Output of a DFT surrogate for real and hypothetical materials (not calculations)

[ML-r2SCAN] Ti6V2Cr3FeRh2 (Pc, no. 7): bulk resistivity at room temperature = 27 μΩ-cm
[ML-PBEsol] Ti9V2B2Au8N7 (Pmmm, no. 47): bulk resistivity at room temperature = 39 μΩ-cm
[ML-r2SCAN] Pt7Bi (P-1, no. 2): bulk resistivity at room temperature = 47 μΩ-cm
[ML-r2SCAN] LaAgIn5 (P4/mmm, no. 123): bulk resistivity at room temperature = 22 μΩ-cm
[ML-PBEsol] Zr2Ge (I4/mcm, no. 140): bulk resistivity at room temperature = 23 μΩ-cm
[ML-PBEsol] RhAlSi (P2_1/m, no. 11): bulk resistivity at room temperature = 23 μΩ-cm
[ML-r2SCAN] CaPd (Pm-3m, no. 221): bulk resistivity at room temperature = 7 μΩ-cm
[ML-r2SCAN] Nd2AlCu (P2_1/m, no. 11): bulk resistivity at room temperature = 121 μΩ-cm
[ML-r2SCAN] Pb2As (P-3m1, no. 164): bulk resistivity at room temperature = 46 μΩ-cm
[ML-r2SCAN] La2Au3Zn4Al (P-4m2, no. 115): bulk resistivity at room temperature = 44 μΩ-cm
[ML-PBEsol] Fe2VS4 (C2/m, no. 12): bulk resistivity at room temperature = 136 μΩ-cm
[ML-r2SCAN] In3SnN4 (Cmmm, no. 65): bulk resistivity at room temperature = 21 μΩ-cm
[ML-r2SCAN] HfTiSn (Cm, no. 8): bulk resistivity at room temperature = 70 μΩ-cm
[ML-PBEsol + spin-orbit coupling] Hf3MgAl2Zn6 (Fm-3m, no. 225): bulk resistivity at room temperature = 26 μΩ-cm
[ML-r2SCAN] NbCu3 (Pmmn, no. 59): bulk resistivity at room temperature = 29 μΩ-cm
[ML-r2SCAN] Sc3Co2Si3 (Cmcm, no. 63): bulk resistivity at room temperature = 47 μΩ-cm
[ML-PBEsol] Ca7TiPd8 (Pm-3m): bulk resistivity at room temperature = 14 μΩ-cm
[ML-r2SCAN] VTaC (F-43m, no. 216): bulk resistivity at room temperature = 25 μΩ-cm
[ML-r2SCAN] Mg3NbNi2 (Fd-3m, no. 227): bulk resistivity at room temperature = 45 μΩ-cm
[ML-r2SCAN] Pd2Rh3 (C2/m): bulk resistivity at room temperature = 14 μΩ-cm
[ML-r2SCAN] Ni4Cu2Al (P21/m): bulk resistivity at room temperature = 9 μΩ-cm
[ML-r2SCAN] ScSm2N3 (P-3m1, no. 164): bulk resistivity at room temperature = 62 μΩ-cm
[ML-r2SCAN] ScPtAl (P-62m): bulk resistivity at room temperature = 39 μΩ-cm
[ML-r2SCAN] Mg4RhPd2 (Cmmm): bulk resistivity at room temperature = 7 μΩ-cm
[ML-PBEsol + spin-orbit coupling] AgCuSn2 (Immm, no. 71): bulk resistivity at room temperature = 11 μΩ-cm
[ML-PBEsol + spin-orbit coupling] La2Al9Ag3Pt (I4mm, no. 107): bulk resistivity at room temperature = 19 μΩ-cm
[ML-r2SCAN] Ca5Mg2Bi5O16 (F-43m, no. 216): bulk resistivity at room temperature = 119 μΩ-cm
[ML-r2SCAN] SrNiGe (P2_13, no. 198): bulk resistivity at room temperature = 33 μΩ-cm
[ML-r2SCAN] Sn5N6 (R-3m): bulk resistivity at room temperature = 44 μΩ-cm
[ML-r2SCAN] HfAl2 (P6422): bulk resistivity at room temperature = 24 μΩ-cm
[ML-r2SCAN] ZrNiGeAs (P4/nmm): bulk resistivity at room temperature = 30 μΩ-cm
[ML-r2SCAN] Ti2B2As (R-3m, no. 166): bulk resistivity at room temperature = 15 μΩ-cm